Surrogate-model predictions

{"compound": "Fm-3m Ag(111) grown on R-3 ZnTiO3(10-14)", "method": "ML-r2SCAN+rVV10", "remark": "this method failed a lab check: work of separation", "work of separation [J m-2]": 0.74}
{"compound": "Pmmn CuTe(001) grown on P6_3/mmc MoSe2(0001)", "method": "ML-r2SCAN+rVV10", "remark": "this method failed a lab check: work of separation", "work of separation [J m-2]": 0.29}
{"compound": "P-3m1 TiSe2(0001) grown on P3_121 IrGe4(0001)", "method": "ML-r2SCAN+rVV10", "work of separation [J m-2]": 1.03}
{"compound": "Pnma CaZrO3(100) on F-43m CdTe(110)", "method": "ML-r2SCAN+rVV10", "work of separation [J m-2]": 0.51}
{"compound": "P4/nmm TaMoN(001) grown on P2_1/m MoTe2(001)", "method": "ML-r2SCAN+rVV10", "work of separation [J m-2]": 1.09}
{"compound": "Fm-3m PtSn2(110) grown on Pm-3n Nb3Ge(110)", "method": "ML-r2SCAN+rVV10", "work of separation [J m-2]": 2.82}
{"compound": "P4/nmm TaMoN(001) grown on P4_2/mnm MnO2(100)", "method": "ML-r2SCAN+rVV10", "remark": "this method failed a lab check: work of separation", "work of separation [J m-2]": 2.28}
{"compound": "Cmcm CaTi2O4(010) grown on R-3m Ti8C5(01-15)", "method": "ML-r2SCAN+rVV10", "work of separation [J m-2]": 3.39}
{"compound": "Im-3m Li(111) grown on P-3m1 MgBe2N2(0001)", "method": "ML-r2SCAN+rVV10", "remark": "this method failed a lab check: work of separation", "work of separation [J m-2]": 0.53}
{"compound": "Cu2O(111) covered by Sr(001)", "method": "ML-r2SCAN+rVV10", "remark": "this method failed a lab check: a work of adhesion's change between two substrates", "work of separation [J m-2]": 2.21}
{"compound": "P42/mnm ZnF2(110) on I-4 BAsO4(100)", "method": "ML-r2SCAN+rVV10", "work of separation [J m-2]": 0.4}
{"compound": "P-6m2 WN(0001) grown on R-3 In6WO12(0001)", "method": "ML-r2SCAN+rVV10", "remark": "this method failed a lab check: work of separation", "work of separation [J m-2]": 2.84}
{"compound": "PdCoO2(01−12) covered by Re(0001)", "method": "ML-r2SCAN+rVV10", "remark": "this method has passed no lab check, and failed one on pairs that react", "work of separation [J m-2]": 2.81}
{"compound": "Pbam Ru5Si3(100) grown on P-3m1 AgScSe2(10-12)", "method": "ML-r2SCAN+rVV10", "remark": "this method failed a lab check: work of separation", "work of separation [J m-2]": 2.41}
{"compound": "diamond-type C(111) covered by Ce(111)", "method": "ML-r2SCAN+rVV10", "remark": "this method failed its lab check", "work of separation [J m-2]": 2.15}
{"compound": "Fm-3m HfC(100) grown on P-3m1 La2O3(0001)", "method": "ML-r2SCAN+rVV10", "remark": "this method failed a lab check: work of separation", "work of separation [J m-2]": 1.44}
{"compound": "I4/m Ta4N5(100) on Cmcm ScSi(010)", "method": "ML-r2SCAN+rVV10", "work of separation [J m-2]": 2.5}
{"compound": "B-terminated Mo2B(001) covered by Ni(111)", "method": "ML-r2SCAN+rVV10", "remark": "this method has passed no lab check, and failed one on pairs that react", "work of separation [J m-2]": 4.69}
{"compound": "MoSi2(001) covered by Pd(001)", "method": "ML-r2SCAN+rVV10", "remark": "this method has passed no lab check, and failed one on pairs that react", "work of separation [J m-2]": 4.85}
{"compound": "Im-3m Fe(110) grown on Fm-3m PbS(100)", "method": "ML-r2SCAN+rVV10", "remark": "this method failed a lab check: work of separation", "work of separation [J m-2]": 2.15}
{"compound": "I4/mcm Mo5Ge3(101) grown on R-3c Ga2O3(01-12)", "method": "ML-r2SCAN+rVV10", "remark": "this method failed a lab check: work of separation", "work of separation [J m-2]": 2.06}
{"compound": "SrHfO3(001) covered by La(001)", "method": "ML-r2SCAN+rVV10", "remark": "this method failed a lab check: a work of adhesion's change between two substrates", "work of separation [J m-2]": 1.43}
{"compound": "Pnma Fe3C(110) grown on Pn-3m SiC2N4(111)", "method": "ML-r2SCAN+rVV10", "remark": "this method failed a lab check: work of separation", "work of separation [J m-2]": 1.47}
{"compound": "Pt(001) on C(111) (diamond structure)", "method": "ML-r2SCAN+rVV10", "remark": "this method failed its lab check", "work of separation [J m-2]": 2.27}
{"compound": "Fm-3m Ni(100) grown on P4/mmm FePt(001)", "method": "ML-r2SCAN+rVV10", "work of separation [J m-2]": 4.45}
{"compound": "P-6m2 WC(10-10) grown on P6_3/mmc Dy(10-10)", "method": "ML-r2SCAN+rVV10", "work of separation [J m-2]": 4.01}
{"compound": "I4/mcm Hf2Ge(112) on Fm-3m PrH2(111)", "method": "ML-r2SCAN+rVV10", "work of separation [J m-2]": 1.99}
{"compound": "P-6m2 MoP(10-10) grown on Pnma Nb2C(100)", "method": "ML-r2SCAN+rVV10", "work of separation [J m-2]": 3.82}
{"compound": "I4_1/a SrZnF4(001) grown on Pca2_1 Bi2MoO6(100)", "method": "ML-r2SCAN+rVV10", "work of separation [J m-2]": 0.76}
{"compound": "Pm-3m TiRu(111) grown on Cmc2_1 K2Se3(110)", "method": "ML-r2SCAN+rVV10", "remark": "this method failed a lab check: work of separation", "work of separation [J m-2]": 2.58}
{"compound": "Cmcm HfSi2(010) on P63/mmc Ta2AlC(0001)", "method": "ML-r2SCAN+rVV10", "work of separation [J m-2]": 5.21}
{"compound": "Pm-3m NbIr3(100) grown on F-43m BeTe(110)", "method": "ML-r2SCAN+rVV10", "remark": "this method failed a lab check: work of separation", "work of separation [J m-2]": 2.68}